Formula; Space group; Theory; Hole mass [m_e]
triclinic TlSbO4; P-1; ML-r2SCAN+U; 5.2
cubic Tb3ScS6; Ia-3; ML-r²SCAN; 1.16
rhombohedral LaAlH6; R-3m; ML-r²SCAN; 0.76
SrZnNiO3; P21/m; ML-r2SCAN+U; 2.81